Estimates, from a fitted model

Columns: ML-estimated static dielectric constant; ML-estimated atomic volume Ω [Å³]; ML-estimated Debye characteristic temperature [kelvins]; ML-estimated enthalpy of formation [eV/atom]
SrSn0.2Ti0.8O3 = 126, 12.06, 520, -3.27
BaCl2F8 = 4.77, 16.70, 170, -1.60
Mg2DyFeSnO7 = 15.2, 11.26, 540, -2.67
CoYb2S4 = 13.9, 21.2, 260, -1.64
Bi0.37Y0.63VO4 = 21.7, 13.48, 390, -2.70
Bi2(WSe4)3 = 21.2, 25.8, 160, -0.30
Bi2ZnO4 = 23.6, 15.52, 240, -1.36
Cd0.95Zn0.05As2 = 17.1, 25.1, 220, -0.09
LaSbO4 = 15.2, 14.29, 380, -2.67
Ca5Pt2O9 = 12.5, 12.47, 410, -2.40
MgSnNb2O8 = 18.6, 11.46, 510, -2.72
GaVO4 = 10.5, 11.91, 510, -2.29
Ca2YTaO6 = 24.7, 13.06, 490, -3.52
MgTi3H14 = 14.0, 7.04, 620, -0.16
Cr2GeO4 = 12.4, 11.15, 500, -2.06
Bi0.14Y0.86AsO4 = 12.5, 13.07, 440, -2.50
MgZr0.95Ge0.05Ta2O8 = 24.8, 11.44, 480, -3.28
LiZnAsO4 = 6.6, 12.62, 380, -1.90
SrRh4S7 = 18.3, 16.96, 380, -0.83
FeCa0.08Ni1.92CuO4.07 = 14.4, 10.18, 460, -1.35
TiAlSbO6 = 20.0, 10.30, 740, -2.67
Mg2Ni4O16Si4Tc = 7.9, 10.20, 650, -2.42
Sr4NdSb3O10 = 12.6, 17.66, 300, -2.60
SiZn2 [Fm-3m] = 20.2, 17.27, 400, -0.05
Ba4SrNb4O15 = 53, 14.25, 390, -3.20
BaC6O4N2H6 [P21/c] = 4.56, 10.98, 290, -0.70
Ba3Nb6Bi6As2O30 = 106, 14.00, 340, -2.33
Zn0.4Mn0.6P2 = 19.7, 15.51, 530, -0.37
AuCsS2 = 8.8, 29.7, 120, -0.66
Lu12TiO20 = 14.5, 13.58, 400, -3.82
KSmAs4S12 = 10.6, 25.1, 210, -0.55
PbHf0.31Ti0.69O3 = 246, 13.25, 290, -2.58